Estimates for ideal, clean interfaces

According to estimated r²SCAN+rVV10, CuPd(110) on TaSi2(0001) (C40 structure) (remark: this method has passed no lab check, and failed one on pairs that react) has a work of separation of 4 J/m².
At the estimated r²SCAN+rVV10 level, an YGa2(0001)/BaWO4(101) stack (remark: this method failed a lab check: work of separation) shows a work of separation of 1 J/m².
According to estimated r²SCAN+rVV10, a ZrB12(100)/CaZnF4(001) stack (remark: this method failed a lab check: work of separation) has a work of separation of 1.3 J/m².
At the estimated r²SCAN+rVV10 level, a Pt(100)/Na2Se(111) stack (remark: this method failed a lab check: work of separation) shows a work of separation of 1.1 J/m².